formula, symmetry, functional, result
tetragonal Pt2Pd2BiSn, "I4mm, No. 107", ML-r2SCAN, free-carrier plasma energy without interband screening 4.94 eV
orthorhombic Rh3La4Te, "Pmm2, No. 25", ML-r2SCAN, imaginary dielectric function ε_2 (interband only) at 0.75 eV 25.1